# Surrogate-model predictions for known or invented materials (not first-principles results)

orthorhombic SrLaAgSe2S (Cmcm), Er dopant on a La site (Er(La)); ML-r2SCAN+rVV10 with HSE06 band edges (remark: further charges may be stable; 4f levels left out); transition level above valence band (0/-1): 2.53 eV
triclinic Nb2MoO8 (P1), Ti dopant on a Nb site (Ti(Nb)); ML-r2SCAN with HSE06 band edges (remark: further charges may be stable); transition level above valence band (0/-1): 1.06 eV
monoclinic Zn2TeSe (Cm), Li dopant on a Zn site (Li(Zn)); ML-r2SCAN+rVV10 with HSE06 band edges (remark: further charges may be stable); transition level above valence band (0/-1): 0.04 eV
Ag2Ga2SeS3 (C2), Se vacancy; ML-r2SCAN+rVV10 with HSE06 band edges (remark: further charges may be stable); transition level above valence band (0/-1): 1.53 eV
monoclinic Zr3Te7P4S7 (Cc), As dopant on a P site (As(P)); ML-DD-RSH-CAM (remark: further charges may be stable); transition level above valence band (0/-1): 1.19 eV
orthorhombic ZnSr2Se3 (Fdd2), Se vacancy (V(Se)); ML-HSE06 (remark: further charges may be stable); transition level above valence band (0/-1): 2.86 eV
ZnSiP2 (I-42d), P vacancy; ML-HSE06 (remark: further charges may be stable); transition level above valence band (0/-1): 1.24 eV
BaGa2Ge2O8 (P21/c), S on O's site; ML-DD-RSH-CAM (remark: further charges may be stable); transition level above valence band (0/-1): 7.32 eV